ML-r2SCAN with HSE06 band edges predicts that YTe on GaP(001) (remark: this method failed a lab check) has an electron barrier height of 1.00 eV.
ML-r2SCAN with HSE06 band edges gives Ta$_{5}$Si$_{3}$ deposited on SiGe (110) (remark: this method failed a lab check) an electron barrier height of 0.64 eV.
ML-r2SCAN with HSE06 band edges gives ScNiSi deposited on Si (110) (remark: this method failed a lab check) an electron barrier height of 0.34 eV.
ML-r2SCAN with HSE06 band edges predicts that Rh$_{2}$Si deposited on O-terminated diamond (110) (remark: this method failed a lab check) has an electron barrier height of 3.56 eV.